Provenance: each value below was estimated by a machine-learned model emulating the named method, and none was calculated or measured. Some random noise has been added.

With surrogate HSE06, the complex binding energy (energy cost of separating the pair) for neutral defects for the Cl-Ru pair (ClO–RuGe) in α-quartz GeO₂ (P3₁21) is 4.7 eV.
In this work, the association energy (neutral pair from neutral constituents, energy cost of separating the pair) for Zn on Ga's site next to interstitial Na in zinc-blende GaSb (F-43m) at the surrogate HSE06 level is 1.1 eV.
Method: surrogate r2SCAN+rVV10; property: separation energy per unit area (after relaxation, impurity kept on the side that minimizes the energy); structure: the interface between W(110) and Co-ended CoSi(111) containing Cl at a coverage of 1 ML (remark: this method has passed no lab check, and failed one on pairs that react); value: about 1.44 J/m².
Using surrogate r2SCAN, we find that the energy of segregation (dopant at the optimal interface site minus dopant in the semiconductor) for the a-Y0.8Sr0.2O1.4/Si(001) interface with an interstitial Cl atom (remark: an idealized interface; a learned potential made the glass) is about -4.93 eV.
With the surrogate HSE06 functional, the pair binding energy for neutral pair from neutral constituents (positive = bound) for a pair made of a substitutional vanadium atom and a Cl interstitial in diamond cubic Si works out to about 2.0 eV.
Checked the surrogate HSE06 E_bind (neutral pair from neutral constituents, positive if bound) for the palladium-sodium pair (Pd_Ge–Naᵢ) in zinc-blende Si₀.₅Ge₀.₅ (an ordered alloy) and got 1.4 eV.
[surrogate HSE06] The binding energy (positive if they attract) (between neutral defects) for a pair made of a substitutional F impurity and a substitutional Cr impurity in diamond cubic silicon is 2.09 eV.
The entry for a single InSeV defect in diamond-cubic Ge (Fd-3m) records the surrogate HSE06 total binding energy (fully separated minus clustered, neutral charge states throughout) as 3.4 eV.
The predicted bulk-to-interface transfer energy (dopant energy at the best interface site minus that in the semiconductor) for a-Zr0.7La0.3O1.85 on Si(001) with the Na interstitial at the interface (remark: an idealized interface; a learned potential made the glass), using surrogate r2SCAN, is -2.47 eV.
If surrogate r2SCAN is used for an interstitial Ni atom at the interface between a-Ho2Si2O7 and Si(001) (remark: an idealized interface; a learned potential made the glass), the resulting segregation energy is about -0.91 eV.
The surrogate HSE06 functional places the association energy (positive = bound) for neutral pair from neutral constituents for an Ag dopant on a Si site paired with Li at an interstitial site (Ag<sub>Si</sub>–Li<sub>i</sub>) in quartz (SiO<sub>2</sub>) (P3<sub>2</sub>21, no. 154) at about 5.6 eV.
Checked the surrogate HSE06 binding energy for one Au atom in place of a host W atom with a single Cl atom replacing Se as its nearest neighbour in 1L WSe2 (remark: all defects neutral) and got about 2.4 eV.
